Learned estimates of DFT results for possibly hypothetical materials (not first-principles results):

* Pd₃B/AlGaAs₂ (001) interface: ML-r2SCAN with HSE06 band edges (remark: this method failed a lab check) n-SBH 0.99 eV
* monoclinic SrSn₆O₄F₁₂ (C2/m, #12): ML-r2SCAN+rVV10 predicted energy band gap 3.12 eV
* BaMn(TeO4)2 (R-3): ML-r2SCAN+U B0 65 GPa
* Ti4Zn7Cu6SnAu2 (P3m1): ML-r2SCAN G 44.6 GPa
* Sr3Ge2 (P43212), Ni on Ge's site: ML-HSE06 (remark: further charges may be stable) ε(0/+1) − Ev 0.20 eV
* FeAgBi2 (P-3m1): ML-r2SCAN+rVV10 ΔHf 0.19 eV per atom
* amorphous La50Sb32Sc18 oxide: an ML model of a learned potential density (d) 5.29 g/cm³
* Li in the Al matrix (T = 800 K): ML-r2SCAN Gibbs energy of GB segregation -0.21 eV
* cubic P₂SeO₇ (Pa3̄, #205): ML-r2SCAN electron effective mass m* 1.62 mₑ
* HfTi3Zn3In2Co (Pnc2): ML-r2SCAN ħω_p 2.01 eV
* triclinic cobalt osmium fluoride (CoOs₂F₁₂) (P1̄, #2), (100) face, from the bulk band edges: ML-r2SCAN+U ionization potential 8.66 eV
* rhombohedral silver antimonide (Ag₃Sb) (R3̄m, #166), (0001) face: ML-RPBE C adsorption energy (RPBE) 4.57 eV
* tetragonal Ba₂FeSi₂O₇ (P4̄2₁m, #113): ML-r2SCAN+U (remark: without LO-TO splitting) highest Γ-point phonon frequency 989 cm^-1
* hexagonal Li₁₀N₃At (P6̄m2, #187): ML-HSE06 predicted energy band gap 2.46 eV
* orthorhombic Mg₅P₂Se₂ (Pbam, #55): ML-r2SCAN+rVV10 G 27.4 GPa
* triclinic bismuth iron vanadium oxide (BiFe₂VO₆) (P1̄, #2), Bi–Fe exchange defect, charge: 0: ML-r2SCAN energy cost of swapping two nearby atoms 1.49 eV